SrYAgSe₂Te (Cmcm, orthorhombic) | ML-r²SCAN | total (electronic + ionic) dielectric constant: 16.3
platinum(111)/diamond-type carbon(111) | ML-r2SCAN+rVV10 with HSE06 band edges | φBn: 3.94 eV